formula & method & unrelaxed work of adhesion [J/m^2] \\
\hline
monolayer PdSe2 in contact with Ir(111) & ML-r²SCAN+rVV10 & 2.70 \\
monolayer PtS2 in contact with NbN(100) & ML-r²SCAN+rVV10 & 1.98 \\
monolayer α-In2Se3 (tetrahedral In down) in contact with Ru(10-11) & ML-r²SCAN+rVV10 & 4.20 \\
monolayer SnS in contact with Pb(111) & ML-r²SCAN+rVV10 & 0.47 \\